ML-r2SCAN+rVV10 predicts that Re(0001) on top of CaMoO$_{4}$(001) (scheelite structure) (remark: this method failed a lab check) has an interface separation energy of 1.15 J m⁻².